MnMoTi2 (space group P4/mmm, tetragonal); ML-r2SCAN; estimated band gap 0.00 eV
Sc2(O2)F4 (space group P2_1, monoclinic); ML-r²SCAN+rVV10; estimated band gap 3.35 eV
Ti6IrPd (space group Pm-3, cubic); ML-r2SCAN; estimated band gap 0.00 eV
Ac3Co3Cu2S4 (space group C2/m); ML-r²SCAN+rVV10; estimated band gap 0.00 eV
Pr2BSbRuAu3 (space group Cmcm, orthorhombic); ML-r2SCAN (remark: 4f levels left out); estimated band gap 0.00 eV
La2Sb2O7 (space group P1); ML-r2SCAN; estimated band gap 2.45 eV
Sc9ZnSb2 (space group I422, tetragonal); ML-r2SCAN; estimated band gap 0.00 eV
Sc2ZnCo3 (space group I4/m, tetragonal); ML-r2SCAN; estimated band gap 0.00 eV
Ti9MnGa12Co10 (space group P-62m); ML-r2SCAN; estimated band gap 0.00 eV
Ba4Ca2Hf3O10S2 (space group P2_1/c, monoclinic); ML-r2SCAN; estimated band gap 3.26 eV
YbCoSi (space group Pnma, orthorhombic); ML-r2SCAN; estimated band gap 0.00 eV
Sc7Mn8Ga (space group P-1, triclinic); ML-PBEsol; estimated band gap 0.00 eV
SrZn9Ni12Pt14 (space group I4_1/amd, tetragonal); ML-r2SCAN; estimated band gap 0.00 eV
Fr2NaPuCl6 (space group Fm-3m, cubic); ML-r²SCAN+U; estimated band gap 1.99 eV
AcDyMn8V8O24 (space group Imm2, orthorhombic); ML-r²SCAN+U+rVV10 (remark: 4f levels left out); estimated band gap 0.87 eV
Ba6Se5S (space group C2/m); ML-r²SCAN+rVV10; estimated band gap 2.36 eV
LaZrO2N (space group Imma, orthorhombic); ML-r2SCAN; estimated band gap 2.20 eV
Ag2CdGeSeS3 (space group Pc, monoclinic); ML-r²SCAN+rVV10; estimated band gap 1.09 eV
Sr4Sb8Te6IrAu (space group P-1, triclinic); ML-r2SCAN; estimated band gap 0.14 eV
Bi2P3N7 (space group P-42_1m, tetragonal); ML-r2SCAN; estimated band gap 2.13 eV
Ni3Pd5Pt2O (space group Fmm2, orthorhombic); ML-rev-vdW-DF2; estimated band gap 0.00 eV
SnMgTeSe (space group R3m, rhombohedral); ML-r²SCAN+rVV10; estimated band gap 0.68 eV
Y3Zn7Si2 (space group R-3m); ML-r2SCAN; estimated band gap 0.00 eV
VTa2Au2C2 (space group R-3m, rhombohedral); ML-r2SCAN; estimated band gap 0.00 eV
KAgOsF6 (space group P312); ML-r2SCAN; estimated band gap 0.66 eV
Sc2Zn4Cu9Pt (space group P4/mmm); ML-r2SCAN; estimated band gap 0.00 eV
La3CrZr3N8 (space group R-3m); ML-r2SCAN; estimated band gap 0.00 eV
ScMgSn3 (space group Pbcm); ML-r2SCAN; estimated band gap 0.00 eV
MnFe4Ni (space group P-3m1, trigonal); ML-r2SCAN; estimated band gap 0.00 eV
NbNi2B4 (space group Immm, orthorhombic); ML-r2SCAN; estimated band gap 0.00 eV
RbSc2Hf5P8 (space group P-3m1, trigonal); ML-r2SCAN; estimated band gap 0.00 eV
La4InFe7Ni2Ge5 (space group C2/m, monoclinic); ML-r2SCAN; estimated band gap 0.00 eV